ML estimates for known or invented materials:

Cu2ReCl6 [P-43m] / ML-r2SCAN+rVV10 / bulk elastic modulus: 26.3 GPa
AuSb2 on 6H-SiC(000-1) / ML-DFT-r2SCAN / interface energy per unit area: 1.66 J m-2
amorphous S57Al16Sc15La12 oxynitride with 21% N / ML-DFT-HSE06 (remark: a learned potential made the glass) / estimated Eg (with band tails): 4.42 eV
gallium niobate [I4_1md], absolute temperature 300 K / ML-DFT-r2SCAN / monoisotopic lattice thermal conductivity: 4.5 W/(m·K)
KAgCr2O7 [Pnma] / ML-DFT-r2SCAN / hole mass: 8.0 m0
CrVS3 [P21/m] / ML-DFT-HSE06 / estimated band-gap energy: 1.26 eV
Zn2SnHgS6 [Cc], sulfur-on-mercury antisite defect (SHg), at the defect's most favorable μ limit / ML-r2SCAN+rVV10 with HSE06 band edges (remark: further charges may be stable) / midgap formation energy: 1.28 eV
MoIr3 contact to β-Ga2O3(010) / ML-DFT-r2SCAN / interface energy per unit area: 2.55 J m-2
Cd3Te2Se [Cc], vanadium at the cadmium position, at the defect's most favorable μ limit / ML-r2SCAN+rVV10 with HSE06 band edges (remark: further charges may be stable) / midgap formation energy: 1.15 eV
CsNa2YF6 [R3] / ML-r2SCAN+rVV10 / ΔEf: -3.59 eV per atom
ZnGaSi [F-43m] / ML-DFT-r2SCAN / plasma frequency: 9.03 eV
GaAs/Al0.0625Ga0.9375As0.625P0.375 heterojunction, pseudomorphic on In0.125Al0.875As(001) / ML-HSE06 + spin-orbit coupling (remark: this method failed a lab check) / valence band step from the second layer to the first layer: 0.11 eV
NdYGa2O6 [Pmc2_1], absolute temperature 300 K / ML-DFT-r2SCAN / monoisotopic lattice thermal conductivity: 5.9 W/(m·K)
Ru3SeS5 [P2_12_12_1] / ML-DFT-HSE06 / estimated band-gap energy: 1.48 eV
Sr15In3Co4SnAu6 [P3m1] / ML-DFT-r2SCAN / ΔEf: -0.41 eV per atom
Hf2Mn [I4/mcm] / ML-r2SCAN+rVV10 / ΔEf: 0.01 eV per atom
Pt(100) (Fm-3m) on an YScO3(100) (Pnma) substrate / ML-r2SCAN+rVV10 with HSE06 band edges (remark: this method failed a lab check) / φBn: 3.40 eV
K3Sr(BO3)2 [P3m1] / ML-DFT-HSE06 / estimated band-gap energy: 0.00 eV
Na2CdGe2Se6 [Cc], indium at the cadmium position (InCd), at the defect's most favorable μ limit / ML-r2SCAN+rVV10 with HSE06 band edges (remark: further charges may be stable) / midgap formation energy: 0.27 eV
Nb3Au(111) (Pm-3n) on a GeO2(10-11) (P3_121) substrate / ML-r2SCAN+rVV10 with HSE06 band edges (remark: this method failed a lab check) / φBn: 0.39 eV
crystalline AgTa on amorphous ZrO2 / ML-DFT-r2SCAN (remark: a learned potential made the glass) / work of separation W_sep without relaxation: 2.50 J m-2
crystalline Al3TiTa4–amorphous ZrO2 interface / ML-DFT-r2SCAN (remark: a learned potential made the glass; this method failed a lab check) / WF_eff: 3.75 eV
GaP0.0625As0.9375/Ga0.5625Al0.4375As heterojunction, pseudomorphic on Si(001) / ML-HSE06 + spin-orbit coupling (remark: this method failed a lab check) / conduction band step from the first layer to the second layer: 0.08 eV
P63/mmc Hf(10-11) on Pnma BeAl2O4(101), fit 2 / ML-r2SCAN+rVV10 (remark: this method failed a lab check) / work of separation: 2.52 J m-2